Machine-learning estimates, not calculations

P on the Hf sublattice and substitutional S on the O site on neighbouring sites in HfZrO4 (space group Pc) (an ordered alloy) was studied in ML-predicted HSE06, where its energy lowering upon pairing, P_Hf(-3) + S_O(0) → P_Hf–S_O(-3) equals 1.26 eV.

The Ga_Al-La_Al complex in alpha-Al2O3 was studied in ML-predicted HSE06, where its pair binding energy at total charge 0 equals 0.1 eV.

Within ML-estimated HSE06, a hafnium interstitial beside zirconium at a hafnium site in polar orthorhombic HfO2 (space group Pca21) is found to have a binding energy of the pair in charge state 0 of 0.27 eV.

Within ML-HSE06, Ti on the Ga sublattice paired with Fe substituting for Ga at nearest-neighbour distance in beta-Ga2O3 (space group C2/m) is found to have a binding energy evaluated at the conduction band's bottom of 0.04 eV.